A fitted model's guesses for materials that may not exist.

tetragonal BaWO<sub>4</sub>(001)/tetragonal Cu<sub>2</sub>CdSnTe<sub>4</sub>(001) was studied in ML-r²SCAN+rVV10 (remark: this method failed a lab check), where its work per unit area to separate the interface into two free surfaces equals 0.41 J/m².

Within ML-r²SCAN+rVV10, cubic Ag(100)/cubic PbS(110), fit 2 (remark: this method failed a lab check) is found to have a work per unit area to separate the interface into two free surfaces of 0.97 J/m².

cubic CsF(100)/TiSe<sub>3</sub>(001) (P2<sub>1</sub>/m) was studied in ML-r²SCAN+rVV10 (remark: this method failed a lab check), where its work per unit area to separate the interface into two free surfaces equals 0.22 J/m².

Within ML-r²SCAN+rVV10, hexagonal Zn(0001)/orthorhombic HfSi<sub>2</sub>(010) (remark: this method failed a lab check) is found to have a work per unit area to separate the interface into two free surfaces of 2.23 J/m².